CaLaAl3O7 in Cmm2, temperature: 300 K by ML-r2SCAN meta-GGA => lattice thermal diffusivity 0.9 mm²/s
Y2SeSF2 in P4mm, temperature: 300 K by ML-r2SCAN meta-GGA => lattice thermal diffusivity 1.9 mm²/s
TiMnCoSi in F-43m, temperature: 300 K by ML-r2SCAN meta-GGA => lattice thermal diffusivity 17 mm²/s
Zn3Ga2Sb12S24 in I-4m2, temperature: 300 K by ML-r2SCAN meta-GGA => lattice thermal diffusivity 0.5 mm²/s
K3Cu2NiF9 in P-3m1, temperature: 300 K by ML-r²SCAN+rVV10 => lattice thermal diffusivity 0.7 mm²/s
NiMg5O6 in C2/m, temperature: 300 K by ML-r2SCAN meta-GGA => lattice thermal diffusivity 8 mm²/s
Zn2Ti3O8 in R-3m, temperature: 300 K by ML-r2SCAN meta-GGA => lattice thermal diffusivity 2.1 mm²/s
FeCr2TeS3 in Cm, temperature: 300 K by ML-r2SCAN meta-GGA => lattice thermal diffusivity 1.3 mm²/s
In3O2F4 in P21/c, at 300 K by ML-r²SCAN+U => lattice thermal diffusivity 0.9 mm²/s
AgS2O7 in P-1, temperature: 300 K by ML-r2SCAN meta-GGA => lattice thermal diffusivity 0.6 mm²/s
LiP in P212121, temperature: 300 K by ML-r2SCAN meta-GGA => lattice thermal diffusivity 0.8 mm²/s
Lu(SO4)Cl in P21/c, temperature: 300 K by ML-r2SCAN meta-GGA => lattice thermal diffusivity 0.8 mm²/s
RbAlSe2 in P63/mmc, temperature: 300 K by ML-r²SCAN+rVV10 => lattice thermal diffusivity 1.8 mm²/s
ZnGeSiO5 in Pnnm, at 300 K by ML-r²SCAN+U => lattice thermal diffusivity 1.8 mm²/s
SiF4 in P3m1, temperature: 300 K by ML-r2SCAN meta-GGA => lattice thermal diffusivity 0.8 mm²/s
Sr3LaMnTaO8 in Amm2, temperature: 300 K by ML-r²SCAN+U => lattice thermal diffusivity 0.9 mm²/s